Estimates, from a fitted model

For each compound: ML-estimated static relative permittivity; ML-estimated volume per atom [Å³/atom]; ML-estimated fundamental gap [eV]; ML-estimated melting temperature [K]
neodymium silver niobium oxide (NdAgNb₂O₇) = 33 13.4 3.2 1600
BrS2 = 5.6 28 2.5 350
rubidium yttrium lanthanum oxide (Rb₃Y₂La₃O₉) = 19 18.7 5.0 2000
Ag2Fe2Mo3O12 = 11 13.4 2.0 1100
NdGeTaO₆ = 25 12.8 4.3 1900
TlCl₀.₉₅I₀.₀₅ = 38 30 3.2 690
Al3Ca4LaO10 = 14 13.1 6.3 2000
CaCo₀.₉₂Al₀.₁₆Si₁.₉₂O₅.₅S₀.₅ = 8 12.5 3.4 1600
SmZrPO6 (Pnma) = 15 12.8 5.5 2100
Ti0.9V0.1O2 = 66 10.7 2.8 1900
erbium zirconium tantalum oxide (ErZrTaO₆) = 24 12.3 4.5 2400
ordered Na₀.₅K₁.₅ZrPb₆O₁₅ = 24 14.9 2.4 1400
yttrium(III) telluride (Y₂Te₃) = 17 34 1.1 1800
KP4O10 = 5.9 13.4 7.5 880
SiTePbO₆ = 20 13.1 4.0 1400
ordered Sn₀.₅Si₀.₅O₂ = 9 11.6 4.9 1800
Ca₄ErB₃Se₁₀ = 11 24 2.4 1200
iron cobalt zinc oxide (FeCo₁.₉Zn₀.₁O₄) = 13 10.0 1.5 1800
Ba₀.₉₂Ca₀.₀₈GeO₃ = 11 16.6 4.8 1600
NaP₃H₂S₉ = 7.6 21 2.9 530
cadmium gadolinium lutetium oxide (Cd₄GdLu₃O₁₀) (Cm, #8) = 16 13.9 3.5 1900
magnesium zirconium bismuth oxide (MgZrBi₂O₈) (P2/c, #13) = 17 12.4 2.5 1600
holmium calcium tin oxide (Ho₂CaSnO₆) (P2₁/c, #14) = 16 13.1 4.7 2500
HNdO12P4 (C2/c) = 6.5 12.6 7.7 1000